Output of a DFT surrogate (not calculations).

With ML-r2SCAN meta-GGA, we obtain for TaRu on amorphous ZrO2 (remark: a learned potential made the glass; this method failed a lab check) an effective work function (EWF) of 4.05 eV.
With ML-r2SCAN meta-GGA, we obtain for largely disordered MgRu deposited on HfO2, interfacial oxygen 4.5 nm⁻² (remark: a learned potential made the glass; this method failed a lab check) an effective work function (EWF) of 3.88 eV.
Calculations on CuZr deposited on HfSiO4 with ML-r2SCAN meta-GGA (remark: a learned potential made the glass; this method failed a lab check) yield an effective work function (EWF) of 3.94 eV.
Calculations on largely disordered Pt3Sr deposited on HfO2, interfacial oxygen 7 nm⁻² with ML-r2SCAN meta-GGA (remark: a learned potential made the glass; this method failed a lab check) yield an effective work function (EWF) of 5.18 eV.
Calculations on crystalline MoZrN2 deposited on HfO2, interfacial oxygen 7 nm⁻² with ML-r2SCAN meta-GGA (remark: a learned potential made the glass; this method failed a lab check) yield an effective work function (EWF) of 4.84 eV.
Calculations on Zn3Nb deposited on Al2O3, interfacial oxygen 7 nm⁻² with ML-r2SCAN meta-GGA (remark: a learned potential made the glass; this method failed a lab check) yield an effective work function (EWF) of 4.93 eV.
Calculations on Ir3W on amorphous HfO2 with 2 O/nm² between them with ML-r2SCAN meta-GGA (remark: a learned potential made the glass; this method failed a lab check) yield an effective work function (EWF) of 4.77 eV.
With ML-r2SCAN meta-GGA, we obtain for ReIr deposited on HfO2 (remark: a learned potential made the glass; this method failed a lab check) an effective work function (EWF) of 4.48 eV.
Calculations on BaIn deposited on ZrO2 with ML-r2SCAN meta-GGA (remark: a learned potential made the glass; this method failed a lab check) yield an effective work function (EWF) of 3.53 eV.
Calculations on Sc deposited on Al2O3, interfacial oxygen 7 nm⁻² with ML-r2SCAN meta-GGA (remark: a learned potential made the glass; this method failed a lab check) yield an effective work function (EWF) of 3.17 eV.
With ML-r2SCAN meta-GGA, we obtain for AuNi on amorphous ZrO2 (remark: a learned potential made the glass; this method failed a lab check) an effective work function (EWF) of 4.61 eV.
Calculations on Zr3Tl on amorphous Al2O3 with ML-r2SCAN meta-GGA (remark: a learned potential made the glass; this method failed a lab check) yield an effective work function (EWF) of 3.77 eV.
Calculations on crystalline Hf3NbN4 on amorphous ZrO2 with 4.5 O/nm² between them with ML-r2SCAN meta-GGA (remark: a learned potential made the glass; this method failed a lab check) yield an effective work function (EWF) of 4.04 eV.
Calculations on crystalline Mn3CoN4 deposited on HfO2, interfacial oxygen 7 nm⁻² with ML-r2SCAN meta-GGA (remark: a learned potential made the glass; this method failed a lab check) yield an effective work function (EWF) of 5.29 eV.
Calculations on Pd3Ti deposited on HfO2 with ML-r2SCAN meta-GGA (remark: a learned potential made the glass; this method failed a lab check) yield an effective work function (EWF) of 4.25 eV.
With ML-r2SCAN meta-GGA, we obtain for La3W deposited on ZrO2 (remark: a learned potential made the glass; this method failed a lab check) an effective work function (EWF) of 3.57 eV.
Calculations on Ru3Cr deposited on ZrO2 with ML-r2SCAN meta-GGA (remark: a learned potential made the glass; this method failed a lab check) yield an effective work function (EWF) of 4.35 eV.
With ML-r2SCAN meta-GGA, we obtain for Ca3Mg deposited on HfO2 (remark: a learned potential made the glass; this method failed a lab check) an effective work function (EWF) of 3.23 eV.
With ML-r2SCAN meta-GGA, we obtain for Mo3Pt on amorphous ZrO2 with 4.5 O/nm² between them (remark: a learned potential made the glass; this method failed a lab check) an effective work function (EWF) of 4.47 eV.
Calculations on Hf3Pb deposited on HfO2, interfacial oxygen 2 nm⁻² with ML-r2SCAN meta-GGA (remark: a learned potential made the glass; this method failed a lab check) yield an effective work function (EWF) of 3.54 eV.
Calculations on largely disordered CdPt deposited on HfSiO4, interfacial oxygen 4.5 nm⁻² with ML-r2SCAN meta-GGA (remark: a learned potential made the glass; this method failed a lab check) yield an effective work function (EWF) of 5.59 eV.
With ML-r2SCAN meta-GGA, we obtain for Sb3W deposited on HfO2 (remark: a learned potential made the glass; this method failed a lab check) an effective work function (EWF) of 4.66 eV.
With ML-r2SCAN meta-GGA, we obtain for crystalline Nb3TiN4 on amorphous SiO2 (remark: a learned potential made the glass; this method failed a lab check) an effective work function (EWF) of 3.78 eV.
Calculations on SnV deposited on HfO2 with ML-r2SCAN meta-GGA (remark: a learned potential made the glass; this method failed a lab check) yield an effective work function (EWF) of 4.19 eV.
With ML-r2SCAN meta-GGA, we obtain for crystalline Ru3ScN4 deposited on HfO2 (remark: a learned potential made the glass; this method failed a lab check) an effective work function (EWF) of 4.08 eV.
Calculations on HfTa deposited on Al2O3 with ML-r2SCAN meta-GGA (remark: a learned potential made the glass; this method failed a lab check) yield an effective work function (EWF) of 3.69 eV.
Calculations on Pt3Rh deposited on SiO2 with ML-r2SCAN meta-GGA (remark: a learned potential made the glass; this method failed a lab check) yield an effective work function (EWF) of 5.07 eV.
Calculations on Cr3Zr deposited on SiO2 with ML-r2SCAN meta-GGA (remark: a learned potential made the glass; this method failed a lab check) yield an effective work function (EWF) of 3.73 eV.
Calculations on W3Hf deposited on HfO2, interfacial oxygen 2 nm⁻² with ML-r2SCAN meta-GGA (remark: a learned potential made the glass; this method failed a lab check) yield an effective work function (EWF) of 3.83 eV.
Calculations on crystalline TaZrC2 deposited on ZrO2, interfacial oxygen 4.5 nm⁻² with ML-r2SCAN meta-GGA (remark: a learned potential made the glass; this method failed a lab check) yield an effective work function (EWF) of 3.54 eV.
With ML-r2SCAN meta-GGA, we obtain for crystalline VWC2 on amorphous ZrO2 with 7 O/nm² between them (remark: a learned potential made the glass; this method failed a lab check) an effective work function (EWF) of 4.35 eV.
Calculations on crystalline Cd deposited on HfO2 with ML-r2SCAN meta-GGA (remark: a learned potential made the glass; this method failed a lab check) yield an effective work function (EWF) of 3.98 eV.